Surrogate-model predictions

## Pm-3m RuAl(110) on R-3m BaNiF6(11-20)
ML-predicted r2SCAN+rVV10 results
remark: this method failed a lab check: work of separation
work of separation: 2.2 J/m²

## P-3m1 HfSe2(0001) on P4/mbm RbAlF4(100)
ML-predicted r2SCAN+rVV10 results
work of separation: 0.2 J/m²

## Mg(0001)/CaZrO3(001) (orthorhombic perovskite type)
ML-predicted r2SCAN+rVV10 results
remark: this method failed a lab check: a work of adhesion's change between two substrates
work of separation: 0.9 J/m²

## PtCoO2(01-12) (R-3m)/ZrCoBi(110) (F-43m) interface
ML-predicted r2SCAN+rVV10 results
remark: this method failed a lab check: work of separation
work of separation: 2.9 J/m²

## Al(001)/VSi-terminated V3Si(001) (A15 type)
ML-predicted r2SCAN+rVV10 results
remark: this method has passed no lab check, and failed one on pairs that react
work of separation: 3.2 J/m²

## MgAl2C2(10-11) (P-3m1)/MgWO4(010) (P2/c) interface
ML-predicted r2SCAN+rVV10 results
work of separation: 1.1 J/m²

## ZrTe(10-11) (P-6m2)/MgB2(10-11) (P6/mmm) interface
ML-predicted r2SCAN+rVV10 results
work of separation: 2.1 J/m²

## TiTc(111) (Pm-3m)/CsPbBr3(010) (Pnma) interface
ML-predicted r2SCAN+rVV10 results
remark: this method failed a lab check: work of separation
work of separation: 1.7 J/m²

## YSi2(10-10) (P6/mmm)/AgGaTe2(103) (I-42d) interface
ML-predicted r2SCAN+rVV10 results
remark: this method failed a lab check: work of separation
work of separation: 0.7 J/m²

## BeTe(110) (F-43m)/BAs(110) (F-43m) interface
ML-predicted r2SCAN+rVV10 results
work of separation: 0.7 J/m²

## CaZnF4(112) (I4_1/a)/CaAgAs(10-10) (P-62m) interface
ML-predicted r2SCAN+rVV10 results
work of separation: 1.1 J/m²

## Mo5Si3(100) (I4/mcm)/Bi2MgO6(100) (P4_2/mnm) interface
ML-predicted r2SCAN+rVV10 results
remark: this method failed a lab check: work of separation
work of separation: 5.1 J/m²

## Nb6C5(11-1) (C2/m)/SrSb2O6(11-20) (P-31m) interface
ML-predicted r2SCAN+rVV10 results
remark: this method failed a lab check: work of separation
work of separation: 3.7 J/m²

## V5Si3(100) (I4/mcm)/ScAuSn(110) (F-43m) interface
ML-predicted r2SCAN+rVV10 results
remark: this method failed a lab check: work of separation
work of separation: 3 J/m²

## YMg(100) (Pm-3m)/Ta3AlC2(0001) (P6_3/mmc) interface
ML-predicted r2SCAN+rVV10 results
work of separation: 3.1 J/m²

## C(100) (Fd-3m)/Si2N2O(110) (Cmc2_1) interface
ML-predicted r2SCAN+rVV10 results
work of separation: 2.8 J/m²

## CaMg2N2(10-11) (P-3m1)/MgMoO4(110) (C2/m) interface
ML-predicted r2SCAN+rVV10 results
work of separation: 0.9 J/m²

## BeF2(10-10) (P3_121)/ScAlO3(100) (Pnma) interface
ML-predicted r2SCAN+rVV10 results
work of separation: 1.8 J/m²

## LaRu2(111) (Fd-3m)/WSi2(001) (I4/mmm) interface
ML-predicted r2SCAN+rVV10 results
work of separation: 3.4 J/m²

## Rb2ZnCl4(011) (Pnma)/MgTe(10-10) (P6_3mc) interface
ML-predicted r2SCAN+rVV10 results
work of separation: 0.3 J/m²

## Cmcm HfSi2(010) on Pm-3n Nb3Au(100)
ML-predicted r2SCAN+rVV10 results
work of separation: 4.8 J/m²

## Mo(100) (Im-3m)/Ni2Ge(001) (Pnma) interface
ML-predicted r2SCAN+rVV10 results
work of separation: 4.7 J/m²

## SrAg5(10-10) (P6/mmm)/Ir3Si4(100) (Pnma) interface
ML-predicted r2SCAN+rVV10 results
work of separation: 2.1 J/m²

## Mo3Ga(100) (Pm-3n)/Mo3Ge(100) (Pm-3n) interface
ML-predicted r2SCAN+rVV10 results
work of separation: 5.3 J/m²

## Ta(110) (Im-3m)/LaTaO4(001) (P2_1/c) interface
ML-predicted r2SCAN+rVV10 results
remark: this method failed a lab check: work of separation
work of separation: 1.5 J/m²

## W5Si3(110) (I4/mcm)/NbGe2(10-10) (P6_222) interface
ML-predicted r2SCAN+rVV10 results
work of separation: 3.5 J/m²

## Ta2C(01-11) (P-3m1)/Li(111) (Im-3m) interface
ML-predicted r2SCAN+rVV10 results
work of separation: 2 J/m²

## C2/m Ni3Sn4(100) on P43212 ZnP2(001)
ML-predicted r2SCAN+rVV10 results
remark: this method failed a lab check: work of separation
work of separation: 1.8 J/m²

## P-3m1 SrZn2As2(0001) on R-3m Sb2Te2Se(0001)
ML-predicted r2SCAN+rVV10 results
work of separation: 0.5 J/m²

## Hf(0001) on B2O3(01−11) (trigonal boria structure)
ML-predicted r2SCAN+rVV10 results
remark: this method failed a lab check: a work of adhesion's change between two substrates
work of separation: 1.2 J/m²

## CdSe(10-10) (P6_3mc)/Ba2ZnSb2(010) (Ibam) interface
ML-predicted r2SCAN+rVV10 results
work of separation: 0.6 J/m²

## KAuO2(010) (Pmmm)/GaAs(110) (F-43m) interface
ML-predicted r2SCAN+rVV10 results
work of separation: 0.2 J/m²